ML estimates for possibly hypothetical materials

Task: estimate the ML-r²SCAN with spin–orbit coupling result for tetragonal CaHfAs2 (calcium hafnium arsenide) in I-42d, no. 122.
Answer: electronic band gap at the r2SCAN+SOC level 0.9 eV